Machine-learning estimates, not calculations

Formula  Functional  Remark  Work of separation W_sep [J/m²]
Pm-3m TiRu(110) on P42/mnm V8N(100)  ML-r²SCAN+rVV10  -  6.01
Fm-3m Al(110) on P-6m2 WC(11-20)  ML-r²SCAN+rVV10  -  3.59
HfIr3(110)/SrAg5(10-10)  ML-r²SCAN+rVV10  -  2.9
LaBi(100)/Pd2B(110)  ML-r²SCAN+rVV10  -  1.68
I4/mmm In(001) on I41/amd ThCl4(001)  ML-r²SCAN+rVV10  this method failed a lab check: work of separation  0.27
HfS3(001)/ZnTe(110)  ML-r²SCAN+rVV10  -  0.21
YCu5(10-10)/Ag(100)  ML-r²SCAN+rVV10  -  2.29
Co2MnSi(111)/Rb2PtS2(011)  ML-r²SCAN+rVV10  this method failed a lab check: work of separation  1.1
V2AlC(0001)/TaN(11-20) [P-6m2]  ML-r²SCAN+rVV10  -  4.88
Sc3InN(110)/Cu(111)  ML-r²SCAN+rVV10  -  2.33
VNi3(001)/Bi2SiO5(100)  ML-r²SCAN+rVV10  this method failed a lab check: work of separation  3.14
R-3 SbI3(01-12) on R-3m RbTbSe2(0001)  ML-r²SCAN+rVV10  -  0.31
Na(110) on NiGe(011) (MnP structure)  ML-r²SCAN+rVV10  this method has passed no lab check, and failed one on pairs that react  1.47
TaO2(100)/Mo5Si3(110)  ML-r²SCAN+rVV10  -  2.21
Cmc21 WP2(111) on Fm-3m Al(111)  ML-r²SCAN+rVV10  -  2.26
Ru2Si(010)/Ta4AlC3(0001)  ML-r²SCAN+rVV10  -  5.43
Sm2O2Se(01-11)/GdScO3(001)  ML-r²SCAN+rVV10  -  1.23
BaMoO3(110)/InGaAs2(001) [zincblende (100)]  ML-r²SCAN+rVV10  this method failed a lab check: work of separation  0.83
β-Co(110)/Pt(111)  ML-r²SCAN+rVV10  -  4.79
Ag(001) on Y2O3(110) (bixbyite structure)  ML-r²SCAN+rVV10  this method failed a lab check: a work of adhesion's change between two substrates  0.87
LaZn(110)/AgCuS(110)  ML-r²SCAN+rVV10  this method failed a lab check: work of separation  2.2
Ag(110)/TaGe2(10-10)  ML-r²SCAN+rVV10  -  2.2
Fd-3m HfMo2(111) on Pm-3m SrTiO3(100)  ML-r²SCAN+rVV10  this method failed a lab check: work of separation  2.68
Pm-3m ErMg(111) on R-3 ZnTiO3(0001)  ML-r²SCAN+rVV10  this method failed a lab check: work of separation  3.24
Pa-3 RuTe2(110) on F-43m GaN(110)  ML-r²SCAN+rVV10  -  0.94
Ag3AsS4(010)/CdF2(111)  ML-r²SCAN+rVV10  -  0.46
BaBr2(001)/HfS2(0001)  ML-r²SCAN+rVV10  -  0.26
cubic GeTe(111)/CaCrO4(100)  ML-r²SCAN+rVV10  -  0.37
Pd3Te2(021)/Bi(0001)  ML-r²SCAN+rVV10  -  1.04
Nb5N6(0001)/Th(111)  ML-r²SCAN+rVV10  -  2.65
P-421c Pd4S(100) on P42/mbc SeO2(100)  ML-r²SCAN+rVV10  this method failed a lab check: work of separation  0.92
ZrGe(001)/HfTe3(001)  ML-r²SCAN+rVV10  -  0.98